Surrogate-model predictions

At the estimated hybrid DFT (HSE06) level, W on Ca's site next to Zn on Ca's site in CaF2 [Fm-3m] (remark: shallow levels aren't counted) shows a transition level above valence band (+1/0) of 6.61 eV.
According to ML-estimated hybrid DFT (HSE06), a Nb atom occupying a B lattice site adjacent to a P atom occupying a B lattice site in c-boron nitride (remark: shallow levels aren't counted) has a transition level above valence band (+1/0) of 4.08 eV.
At the ML-predicted hybrid DFT (HSE06) level, Cu on C's site next to interstitial H in 4H-SiC [P63mc] (remark: shallow levels aren't counted) shows a transition level above valence band (0/-1) of 1.56 eV.
At the estimated hybrid DFT (HSE06) level, a C atom occupying an Al lattice site adjacent to a Mg atom occupying an Al lattice site in rhombohedral LAO (remark: shallow levels aren't counted) shows a transition level above valence band (+1/0) of 0.7 eV.